Machine-learning estimates, not calculations

Compound; Space group; Case; Theory; Result
ZrSiO₄; I4₁/amd, no. 141; Zn–Mn defect pair (Zn_{Si}–Mnᵢ); ML-estimated HSE06; pairing energy (> 0 is attractive) for (Zn_{Si}–Mnᵢ)⁺³ from Zn_{Si}⁰ + Mnᵢ⁺³ 2.6 eV
4H-SiC; P63mc; Al on Si's site next to Be on C's site; ML-HSE06; pairing energy (> 0 is attractive) for neutral defects 1.34 eV
alpha-quartz SiO2; P3221; B on Si's site next to Cu on Si's site; ML-predicted HSE06; pairing energy (> 0 is attractive) for neutral defects 1.36 eV
HfZrO4; Pc; Cu on Zr's site next to Si on Zr's site, an ordered alloy; ML-predicted HSE06; pairing energy (> 0 is attractive) for EF = Ev + Eg/2 0.74 eV
hexagonal BN; -; Ga–Na defect pair (Ga_{B}–Naᵢ); estimated HSE06; pairing energy (> 0 is attractive) for (Ga_{B}–Naᵢ)⁻¹ from Ga_{B}⁰ + Naᵢ⁻¹ 3.25 eV
monoclinic HfO2; P21/c; As on Hf's site next to In on Hf's site; ML-predicted HSE06; pairing energy (> 0 is attractive) for n-type limit, EF = Ec -0.38 eV
zinc-blende GaAs; F-43m; Ga on As's site next to interstitial Na; surrogate HSE06; pairing energy (> 0 is attractive) for neutral defects 1.45 eV
InGaZnO₄; P2/m, no. 10; Al–Ge defect pair (Al_{In}–Ge_{Ga}), modeled as an ordered alloy; surrogate HSE06; pairing energy (> 0 is attractive) for EF = Ev + Eg/2 -0.01 eV
2H-WSe₂; -; C–Ti defect pair (C_{Se}–Ti_{W}); ML-HSE06; pairing energy (> 0 is attractive) for neutral defects 0.24 eV
bixbyite In₂O₃; Ia3̄, no. 206; Be–C defect pair (Be_{In}–C_{O}); ML-predicted HSE06; pairing energy (> 0 is attractive) for (Be_{In}–C_{O})⁺⁵ from Be_{In}⁻¹ + C_{O}⁺⁶ 4.24 eV
zinc-blende InP; F4̄3m, no. 216; B–C defect pair (B_{In}–Cᵢ); ML-HSE06; pairing energy (> 0 is attractive) for (B_{In}–Cᵢ)⁻¹ from B_{In}⁰ + Cᵢ⁻¹ 0.91 eV
rutile SnO₂; -; Ba–F defect pair (Ba_{Sn}–Fᵢ); ML-HSE06; pairing energy (> 0 is attractive) for neutral defects 1.28 eV
diamond-cubic Ge; -; Bi–C defect pair (Bi_{Ge}–Cᵢ); surrogate HSE06; pairing energy (> 0 is attractive) for neutral defects 0.69 eV
C-type Sc₂O₃; -; Br–N defect pair (Br_{O}–N_{O}); surrogate HSE06; pairing energy (> 0 is attractive) for (Br_{O}–N_{O})⁺³ from Br_{O}⁺¹ + N_{O}⁺² 0.13 eV
zinc-blende SiGe; -; Be–Be defect pair (Be_{Ge}–Be_{Ge}), modeled as an ordered alloy; surrogate HSE06; pairing energy (> 0 is attractive) for (Be_{Ge}–Be_{Ge})⁻² from Be_{Ge}⁻² + Be_{Ge}⁻² + 2 h⁺ -0.32 eV
α-quartz GeO2; P3121; Ga on O's site next to interstitial Na; estimated HSE06; pairing energy (> 0 is attractive) for (Ga_{O}–Naᵢ)⁺² from Ga_{O}⁺¹ + Naᵢ⁺¹ -0.05 eV
rhombohedral perovskite LaAlO₃; -; Nb–Si defect pair (Nb_{Al}–Si_{O}); estimated HSE06; pairing energy (> 0 is attractive) for (Nb_{Al}–Si_{O})⁺⁴ from Nb_{Al}⁺² + Si_{O}⁺² 0.06 eV
wurtzite GaN; P6₃mc, no. 186; As–Si defect pair (As_{N}–Si_{N}); ML-estimated HSE06; pairing energy (> 0 is attractive) for (As_{N}–Si_{N})⁺¹ from As_{N}⁰ + Si_{N}⁺¹ 0.99 eV
β-Si3N4; P63/m; Al on Si's site next to Zr on Si's site; estimated HSE06; pairing energy (> 0 is attractive) for (Al_{Si}–Zr_{Si})⁰ from Al_{Si}⁰ + Zr_{Si}⁰ 0.07 eV
2H-WS₂; P6₃/mmc, no. 194; vacancy–Na defect pair (V_{S}–Naᵢ); ML-predicted HSE06; pairing energy (> 0 is attractive) for (V_{S}–Naᵢ)⁰ from V_{S}⁻¹ + Naᵢ⁺¹ 0.88 eV
C; Fd3̄m, no. 227; Si–Na defect pair (Si_{C}–Naᵢ); ML-predicted HSE06; pairing energy (> 0 is attractive) for (Si_{C}–Naᵢ)⁺¹ from Si_{C}⁰ + Naᵢ⁺¹ -0.18 eV
zircon-type HfSiO₄; -; O–Cu defect pair (O_{Hf}–Cuᵢ); ML-predicted HSE06; pairing energy (> 0 is attractive) for (O_{Hf}–Cuᵢ)⁺² from O_{Hf}⁰ + Cuᵢ⁺² 1.79 eV
monoclinic ZrO₂; -; Ga–O defect pair (Ga_{Zr}–Oᵢ); ML-predicted HSE06; pairing energy (> 0 is attractive) for (Ga_{Zr}–Oᵢ)⁺² from Ga_{Zr}⁰ + Oᵢ⁺² 1.11 eV
alpha-Al₂O₃; -; Fe–Lu defect pair (Fe_{Al}–Lu_{Al}); ML-estimated HSE06; pairing energy (> 0 is attractive) for neutral defects 0.16 eV
cubic Y₂O₃; -; Cl–Ti defect pair (Cl_{O}–Ti_{Y}); ML-estimated HSE06; pairing energy (> 0 is attractive) for (Cl_{O}–Ti_{Y})⁺² from Cl_{O}⁺¹ + Ti_{Y}⁺¹ 0.45 eV
Si₂N₂O; Cmc2₁, no. 36; Nb–P defect pair (Nb_{Si}–P_{N}); ML-estimated HSE06; pairing energy (> 0 is attractive) for neutral defects 0.39 eV
diamond cubic Si; Fd3̄m, no. 227; substitutional F adjacent to an interstitial vanadium atom; surrogate HSE06; pairing energy (> 0 is attractive) for (F_{Si}–vanadiumᵢ)⁻¹ from F_{Si}⁻¹ + vanadiumᵢ⁰ 2.36 eV
fluorite CaF₂; -; Si–Si defect pair (Si_{Ca}–Si_{Ca}); ML-predicted HSE06; pairing energy (> 0 is attractive) for (Si_{Ca}–Si_{Ca})⁺⁴ from Si_{Ca}⁺² + Si_{Ca}⁺² -0.22 eV